1. SrHfCe₂Br₅ (Cmc2₁): ML-r²SCAN Fermi-level spin polarization -2 %